Estimates, from a fitted model

compound | ML-estimated volume per atom [Å³ per atom]
Bi$_2$As$_3$Se$_9$ 26.3
LuFe 18.72
EuSr$_2$Ni$_2$Ge$_4$O$_{14}$ 13.23
SrSnF6 17.21
CsOsCl6 28.4
Tm$_3$B$_2$S$_7$ 19.45
GdGa$_{2.9}$Si$_{0.1}$Cu 17.76
MnAs$_3$H$_4$O$_6$N 11.78